The numbers that follow are not calculations or measurements: all are machine-learned estimates of what the specified method would give. Some random noise has been added.

When one Cu atom in an interstitial position and Fe substituting for Al side by side in α-Al2O3 is treated with ML-estimated HSE06, the neutral-pair binding energy is 2.1 eV.
Question: For Si (Fd-3m) containing an extra B atom between lattice sites attached to a single Ga2V defect (remark: all defects neutral), what is the interstitial trapping energy in ML-estimated HSE06? Answer: about 5.6 eV.
The ML-estimated r2SCAN prediction for the interfacial segregation energy of an interstitial Al atom at the interface between CoSi and SiGe(110) (remark: an idealized interface) is -3.0 eV.
For reference, the ML-estimated r2SCAN+rVV10 work of separation (relaxed, with the impurity staying on whichever surface gives the lower energy) for the Sn(100)/Hf-ended SrHfO3(101) (orthorhombic perovskite structure) junction incorporating H at a coverage of 3/4 ML (remark: this method failed a lab check: a work of adhesion's change between two substrates) is 0.47 J/m2.
As for interstitial Hf at an interface site in the PtSi/SiGe(110) stack (remark: an idealized interface), the minimum segregation energy (interface minus semiconductor interior, at the most favourable site) with ML-estimated r2SCAN comes out at about -2.9 eV.
For a cluster of three Se and one Mg substituted next to a vacancy in Ge, we find the ML-estimated HSE06 total complex binding energy (summed formation energies of the neutral constituents minus that of the neutral cluster) to be 7.9 eV.
Using ML-estimated HSE06, we find that the trapping energy (energy released when the neutral cluster binds one more neutral interstitial) for the complex formed when the Na interstitial joins a vacancy whose nearest neighbours include four Sb in Ge (Fd-3m) is 1.0 eV.
System: substitutional In on the Si site located at the Si(001)/Y2In boundary (remark: an idealized interface); functional: ML-estimated r2SCAN; best-site segregation energy: -1.5 eV.
In the ML-estimated HSE06 description of Sr occupying one Ge site adjacent to one Ba atom in place of a host Si atom in SiGe, ordered as zinc blende (the real alloy is random), the neutral complex binding energy is 2.4 eV.
If you need the relaxed separation work for Sr(001) in contact with rock salt-type TiC(001) across an interface containing N at a coverage of 2.00 ML (remark: this method has passed no lab check, and failed one on pairs that react), ML-estimated r2SCAN+rVV10 gives 1.4 J/m2.
For the film-substrate work of separation (including relaxation, with the impurity remaining on the surface where it is more stable) for the RuAl(110)/Sr-ended SrHfO3(101) (orthorhombic perovskite structure) stack with 7.5 S atoms per square nanometre between the layers (remark: not checked against measurements), the ML-estimated r2SCAN value is 0.3 J/m².
ML-estimated HSE06 puts the cumulative binding energy for a vacancy with two Sn and two B on neighbouring lattice sites in silicon (remark: all defects neutral) at about 3.1 eV.
For reference, the ML-estimated HSE06 neutral-state binding energy for the Pt_C substitutional defect and the Pd_i defect side by side in C is about 3.4 eV.
Estimated work of separation for Sr(111)/N-ended Ta2N(-12-11) (ε-Fe2N structure) with Al impurities at 8.8e14 cm⁻² between film and substrate (remark: not checked against measurements) (ML-estimated r2SCAN): about 1.8 J/m2.
Evaluating the pair binding energy (neutral charge states, negative if unbound) for a complex of one vanadium atom in place of a host Sc atom and a single La atom replacing Sc at nearest-neighbour separation in bixbyite Sc2O3 with ML-estimated HSE06 gives 0.7 eV.
For the neutral-state binding energy for an extra S atom between lattice sites and the Al interstitial side by side in GaP (F-43m), the ML-estimated HSE06 value is 1.8 eV.
